Machine-learning estimates, not calculations

Crystal, Symmetry, System, Functional, Remark, Result
4H-SiC, P63mc, Nb substituting for C and substitutional C on the Si site on neighbouring sites, ML-predicted HSE06, shallow levels aren't counted, transition level above valence band (0/-1) 2.85 eV
monoclinic HfO2, -, Nb on Hf's site next to interstitial Hf, estimated HSE06, shallow levels aren't counted, +3/+2 thermodynamic level (from VBM) 3.69 eV
bixbyite In2O3, Ia-3, substitutional Ta on the In site with the O interstitial as its nearest neighbour, ML-HSE06, -, binding energy of the pair in charge state +2 0.62 eV
alpha-quartz SiO2, P3221, Mg-on-Si substitution as a nearest neighbour of Sc at a site normally held by Si, surrogate HSE06, -, charge-neutral pair binding energy 2.72 eV
rhombohedral LaAlO3, -, Mg occupying one Al site and one Sb atom in place of a host La atom side by side, estimated HSE06, -, binding energy (Fermi level at the conduction band's bottom) -0.05 eV
diamond cubic Si, Fd-3m, complex of an As_Si substitution and a Na atom at an interstitial site, ML-predicted HSE06, -, binding energy of the 0 complex 0.09 eV
rutile TiO2, -, B replacing a Ti atom paired with a Nb atom occupying a Ti site, ML-predicted HSE06, -, binding energy (positive if they attract) (B_Ti(-1) + Nb_Ti(+1) → B_Ti–Nb_Ti(0)) 0.15 eV
rock-salt MgO, -, Te_O–V_O complex in the +2 charge state, ML-estimated r2SCAN, -, activation energy for migration 3.39 eV
θ-Al2O3, C2/m, C_O substitutional defect as a nearest neighbour of Al on the O sublattice, ML-HSE06, -, binding energy (attraction positive) for Al_O(+1) + C_O(0) → Al_O–C_O(+1) 3.81 eV
bixbyite Y2O3, -, Sc_Y substitution next to a Te atom occupying an O site, surrogate HSE06, -, fixed-charge binding energy (q = +5) 0.62 eV
"Hf0.5Zr0.5O2 in hafnia's polar orthorhombic form, with Hf and Zr in alternate (001) planes", -, Na_Zr substitution next to S at an O site, surrogate HSE06, -, complex binding energy for total charge +5 4.28 eV
"zircon, ZrSiO4", -, interstitially diffusing Br [-1], surrogate r2SCAN, -, diffusion barrier 0.16 eV
wurtzite AlN, P63mc, 1NN complex of substitutional Hf on the Al site with the Nb_Al substitutional defect, surrogate HSE06, -, binding energy (positive if they attract) (Hf_Al(0) + Nb_Al(0) → Hf_Al–Nb_Al(0)) 1.15 eV
alpha-GaN, -, first-neighbour pair formed by the Be_i defect and the S_N substitutional defect, estimated HSE06, -, binding energy (positive if they attract) (S_N(+1) + Be_i(+2) + 2 e⁻ → S_N–Be_i(+1)) -0.38 eV
fluorite CaF2, -, vacant fluorine site paired with a C_i interstitial, surrogate HSE06, shallow levels aren't counted, thermodynamic +2/+1 level above the valence band 3.93 eV
wurtzite ZnO, -, interstitial H next to interstitial Mn, estimated HSE06, -, pair binding energy at total charge +2 -0.13 eV
cubic BAs, -, As on B's site next to Te on As's site, surrogate HSE06, -, binding energy (attraction positive) for As_B(+1) + Te_As(+1) → As_B–Te_As(+2) -0.64 eV
β-Ga2O3, -, P_Ga-S_O complex, surrogate HSE06, -, pair binding energy at total charge +6 -1.83 eV
"hafnon, HfSiO4", -, In at a site normally held by Si paired with the V_Hf defect at nearest-neighbour distance, ML-HSE06, shallow levels aren't counted, "-4/-5 level, VBM-referenced 2.99 eV"
ceria (CeO2), -, complex of Zn substituting for Ce and a Cr_i interstitial, ML-HSE06, -, binding energy evaluated at mid-gap 2.25 eV
α-quartz GeO2, P3121, one Mg atom in place of a host Ge atom as a nearest neighbour of substitutional Cl on the O site, ML-HSE06, shallow levels aren't counted, ε(+2/+1) above the valence band maximum 0.32 eV
zinc-blende ZnS, -, nearest-neighbor pair of a Te atom occupying a S site and Na replacing a Zn atom, surrogate HSE06, shallow levels aren't counted, depth of the +2/+1 level below the CBM 3.21 eV
C, Fd-3m, nearest-neighbor pair of a nickel interstitial and nickel on the carbon site, ML-HSE06, shallow levels aren't counted, -1/-2 thermodynamic level (from VBM) 4.64 eV
bixbyite Sc2O3, -, Hf_Sc-Li_Sc complex, estimated HSE06, shallow levels aren't counted, transition level above valence band (-1/-3) 5.68 eV
zinc-blende ZnTe, -, W atom occupying a Zn site paired with a K atom at an interstitial site, ML-estimated HSE06, -, neutral binding energy 0.85 eV
rutile SnO2, -, interstitial Br atoms carrying total charge +1, ML-predicted r2SCAN, -, long-range migration barrier 0.52 eV
monoclinic ZrO2, P21/c, Li substituting for Zr directly beside Sn on the Zr sublattice, estimated HSE06, shallow levels aren't counted, (0/-1) level measured from the valence band maximum 1.08 eV
zinc-blende GaAs, F-43m, "nearest-neighbor pair of an extra, interstitial H atom and La in place of one Ga atom", ML-HSE06, -, fixed-charge binding energy (q = -1) 0.29 eV
hexagonal La2O3, -, first-neighbour pair formed by Sn substituting for La and H at an interstitial site, surrogate HSE06, shallow levels aren't counted, position of the +2/0 level above the VBM 3.06 eV
h-BN, P63/mmc, nearest-neighbour configuration of the Mo_B substitutional defect and Li substituting for B, estimated HSE06, shallow levels aren't counted, thermodynamic 0/-1 level above the valence band 2.81 eV
AlAs, F4̄3m, "vanadium interstitial migration, zinc-blende, neutral", ML-predicted HSE, -, migration barrier 1.51 eV
β-Si3N4, P63/m, interstitial C atom immediately neighbouring Ca occupying one Si site, surrogate HSE06, -, binding energy (positive if they attract) (between neutral defects) 3.75 eV